Approximate values from a learned model for possibly hypothetical materials:

ML-r²SCAN gives amorphous SiO2/HfO2 with an oxide layer of Ag, at 3.6×10¹⁴ cations/cm² (remark: a learned potential made the glass; this method failed a lab check; the HfO2 is largely crystalline) a ΔVT of -0.945 V.

ML-r²SCAN predicts that (Gd,Yb)Ox-inserted amorphous SiO₂/HfO₂ (inserted cations: 50% Gd, 50% Yb) (remark: a learned potential made the glass; this method failed a lab check; the HfO2 is largely crystalline) has a ΔVT of -0.374 V.

ML-r²SCAN predicts that NdO_x-inserted amorphous SiO₂/HfO₂ at a cation dose of 3.6×10¹⁴ cm⁻² (remark: a learned potential made the glass; this method failed a lab check; the HfO2 is largely crystalline) has a ΔVT of -0.574 V.

ML-r²SCAN predicts that (Sr,Ti)Ox-inserted amorphous SiO₂/HfO₂ (inserted cations: 75% Sr, 25% Ti) (remark: a learned potential made the glass; this method failed a lab check; the HfO2 is largely crystalline) has a ΔVT of -0.921 V.

ML-r²SCAN predicts that (Lu,Pa)Ox-inserted amorphous SiO₂/HfO₂ (inserted cations: 50% Lu, 50% Pa) (remark: a learned potential made the glass; this method failed a lab check; the HfO2 is largely crystalline) has a ΔVT of -0.093 V.

ML-r²SCAN gives a-SiO₂/(Nd,Zr)Ox/a-HfO₂ (interlayer with Nd:Zr = 50:50 and 3.6×10¹⁴ cations cm⁻²) (remark: a learned potential made the glass; this method failed a lab check; the HfO2 is largely crystalline) a ΔVT of -0.350 V.

ML-r²SCAN predicts that GdO_x-inserted amorphous SiO₂/HfO₂ at a cation dose of 10.9×10¹⁴ cm⁻² (remark: a learned potential made the glass; this method failed a lab check; the HfO2 is largely crystalline) has a ΔVT of -0.446 V.

ML-r²SCAN predicts that (Ce,Ga)Ox-inserted amorphous SiO₂/HfO₂ (inserted cations: 50% Ce, 50% Ga) (remark: a learned potential made the glass; this method failed a lab check; the HfO2 is largely crystalline) has a ΔVT of -0.279 V.

ML-r²SCAN predicts that (Dy,Sn)Ox-inserted amorphous SiO₂/HfO₂ (inserted cations: 75% Dy, 25% Sn) (remark: a learned potential made the glass; this method failed a lab check; the HfO2 is largely crystalline) has a ΔVT of -0.311 V.

ML-r²SCAN predicts that (Sc,Ce)Ox-inserted amorphous SiO₂/HfO₂ (inserted cations: 75% Sc, 25% Ce) (remark: a learned potential made the glass; this method failed a lab check; the HfO2 is largely crystalline) has a ΔVT of -0.304 V.

ML-r²SCAN predicts that (Ga,U)Ox-inserted amorphous SiO₂/HfO₂ (inserted cations: 50% Ga, 50% U) (remark: a learned potential made the glass; this method failed a lab check; the HfO2 is largely crystalline) has a ΔVT of -0.028 V.

ML-r²SCAN predicts that (Ba,Ga)Ox-inserted amorphous SiO₂/HfO₂ (inserted cations: 50% Ba, 50% Ga) (remark: a learned potential made the glass; this method failed a lab check; the HfO2 is largely crystalline) has a ΔVT of -0.747 V.

ML-r²SCAN gives a-SiO₂/(Ba,Ho)Ox/a-HfO₂ (interlayer with Ba:Ho = 50:50 and 10.9×10¹⁴ cations cm⁻²) (remark: a learned potential made the glass; this method failed a lab check; the HfO2 is largely crystalline) a ΔVT of -0.921 V.

ML-r²SCAN predicts that (Sc,Nd)Ox-inserted amorphous SiO₂/HfO₂ (inserted cations: 50% Sc, 50% Nd) (remark: a learned potential made the glass; this method failed a lab check; the HfO2 is largely crystalline) has a ΔVT of -0.377 V.

ML-r²SCAN gives amorphous SiO2/HfO2 with an oxide layer of 75% Ac and 25% Rb (remark: a learned potential made the glass; this method failed a lab check; the HfO2 is largely crystalline) a ΔVT of -0.961 V.

ML-r²SCAN gives SmO_x-inserted amorphous SiO₂/HfO₂ at a cation dose of 3.6×10¹⁴ cm⁻² (remark: a learned potential made the glass; this method failed a lab check; the HfO2 is largely crystalline) a ΔVT of -0.492 V.

ML-r²SCAN predicts that (Ga,P)Ox-inserted amorphous SiO₂/HfO₂ (inserted cations: 50% Ga, 50% P) (remark: a learned potential made the glass; this method failed a lab check; the HfO2 is largely crystalline) has a ΔVT of -0.156 V.

ML-r²SCAN gives amorphous SiO2/HfO2 with an oxide layer of 75% Tl and 25% Po (remark: a learned potential made the glass; this method failed a lab check; the HfO2 is largely crystalline) a ΔVT of -1.128 V.

ML-r²SCAN gives amorphous SiO2/HfO2 with an oxide layer of 50% Tm and 50% Dy (remark: a learned potential made the glass; this method failed a lab check; the HfO2 is largely crystalline) a ΔVT of -0.316 V.

ML-r²SCAN predicts that amorphous SiO2/HfO2 with an oxide layer of 50% Po and 50% Y (remark: a learned potential made the glass; this method failed a lab check; the HfO2 is largely crystalline) has a ΔVT of -0.736 V.

ML-r²SCAN predicts that amorphous SiO2/HfO2 with an oxide layer of 75% Tc and 25% Po (remark: a learned potential made the glass; this method failed a lab check; the HfO2 is largely crystalline) has a ΔVT of -0.423 V.

ML-r²SCAN gives (Po,Ra)Ox-inserted amorphous SiO₂/HfO₂ (inserted cations: 75% Po, 25% Ra) (remark: a learned potential made the glass; this method failed a lab check; the HfO2 is largely crystalline) a ΔVT of -1.104 V.

ML-r²SCAN gives (Ra,La)Ox-inserted amorphous SiO₂/HfO₂ (inserted cations: 75% Ra, 25% La) (remark: a learned potential made the glass; this method failed a lab check; the HfO2 is largely crystalline) a ΔVT of -1.025 V.

ML-r²SCAN predicts that (Lu,Sc)Ox-inserted amorphous SiO₂/HfO₂ (inserted cations: 50% Lu, 50% Sc) (remark: a learned potential made the glass; this method failed a lab check; the HfO2 is largely crystalline) has a ΔVT of -0.188 V.